Estimated by a model fitted to DFT

monoclinic HfO2, carbon on the hafnium site paired with an indium atom occupying a hafnium site | ML-HSE06 | energy gain upon C_Hf(-4) + In_Hf(-1) → C_Hf–In_Hf(-5): -0.42 eV
alpha-Al2O3, C in place of one Al atom next to a Li atom occupying an Al site | ML-estimated HSE06 | binding energy when E_F lies at the valence band's top: 0.42 eV